Estimated by a model fitted to DFT

surrogate r²SCAN+rVV10 predicts that NbRu(111)/HfB2(10-11) has a work of separation of 4.64 J/m².
surrogate r²SCAN+rVV10 predicts that LiTa3O8(110)/Rb2PbCl6(110) has a work of separation of 0.27 J/m².
surrogate r²SCAN+rVV10 gives FeSi(110)/In4Te3(010) a work of separation of 1.21 J/m².
surrogate r²SCAN+rVV10 gives Pnma GaO2H(100) on R-3m LiRhO2(10-14) a work of separation of 1 J/m².
surrogate r²SCAN+rVV10 gives Ir4Si5(001)/BaNb4O6(001) a work of separation of 1.74 J/m².
surrogate r²SCAN+rVV10 gives TiRe(110)/KYS2(10-14) (remark: this method failed a lab check: work of separation) a work of separation of 1.49 J/m².
surrogate r²SCAN+rVV10 predicts that K(110) on Ca-ended CaSnO3(010) (orthorhombic perovskite structure) (remark: this method failed a lab check: a work of adhesion's change between two substrates) has a work of separation of 0.5 J/m².
surrogate r²SCAN+rVV10 predicts that Cu3Au(111) on LaGaO3(100) (orthorhombic perovskite structure) (remark: this method failed a lab check: a work of adhesion's change between two substrates) has a work of separation of 1.13 J/m².